Predictions of a model fitted to DFT for real and hypothetical materials (not first-principles results).

formula & symmetry & system & theory & E$_{surf}$ [J/m^2] \\
\hline
tetragonal Ag$_{2}$PbZnSe$_{4}$ & I-4, No. 82 & (101) facet & ML-r2SCAN+rVV10 & 0.42 \\